# Learned estimates of DFT results (not first-principles results)

formula, space group, method, net magnetization [μ_B/atom]
Si2Hf3Rh9P7, P-6, ML-r2SCAN meta-GGA, 0.00